# A fitted model's guesses (not simulated directly)

Compound, Functional, Remark, Estimated Eg (with band tails) [eV]
"silicon aluminum oxynitride glass (Al/(Si+Al) = 0.36, N/(N+O) = 0.17)", ML-HSE06, a learned potential made the glass, 4.87